Machine-learning estimates, not calculations

polar orthorhombic HfO2, Sr_Hf-Li_i complex / ML-HSE06 (remark: shallow levels aren't counted) / thermodynamic charge transition level (+2/+1) from the valence band 0.56 eV